Output of a DFT surrogate for known or invented materials (not first-principles results).

At the ML-r2SCAN+rVV10 with HSE06 band edges level, the chalcopyrite CaGeN2(001)/orthorhombic Sb2S3(100) heterointerface shows a valence band discontinuity ΔEv (positive if higher in the film) of -0.4 eV. At the ML-r2SCAN+rVV10 with HSE06 band edges level, the rock-salt LiI(100)/orthorhombic La2TiO5(001) heterointerface shows a valence band discontinuity ΔEv (positive if higher in the film) of 1.4 eV. According to ML-r2SCAN+rVV10 with HSE06 band edges, P4/nmm AgLaOS(001) on P42/mnm SnO2(100), fit 3 has a valence band discontinuity ΔEv (positive if higher in the film) of 3.1 eV. At the ML-r2SCAN+rVV10 with HSE06 band edges level, the SiC(110) (F-43m)/cubic FeSi(100) heterointerface shows a valence band discontinuity ΔEv (positive if higher in the film) of -0.6 eV.